ML-r2SCAN gives a dilute Sr dopant in elemental ruthenium in P63/mmc a solution energy relative to the elemental solute of 4.82 eV.
ML-r2SCAN predicts that Ca3NaSbS6 in R-3c has a valence-band hole effective mass of 1.65 m_e.
ML-r2SCAN on a learned potential's paths predicts that interstitial Zn (Zn_{i}) diffusion in Zn3Ca3C in Fd-3m (path: the easiest) has a barrier height for migration of 0.29 eV.
ML-r2SCAN+rVV10 gives the (-111) surface of La4YBi3Te4O24 in P1 an ionization potential (IP) of 6.11 eV.